| compound | space group | system | method | result |
|---|---|---|---|---|
| monolayer WS2 on Bi(0001) | - | - | ML-r²SCAN+rVV10 | unrelaxed work of separation 0.28 J/m² |
| Th3P4-type La3Se4 | - | - | ML-r²SCAN, quasi-harmonic to first order | mean linear thermal expansion at 300 K by r2SCAN 17.2 10⁻⁶/K |
| YLiSe2 | P2_1/c | (102) surface plane | ML-r²SCAN | ionization energy 5.43 eV |
| amorphous Ga–Mg–O–N (30.6 at.% Ga, 13.1 at.% Mg, 50.6 at.% O and 5.6 at.% N) | - | - | an ML model of a learned potential | density 3.92 g/cm³ |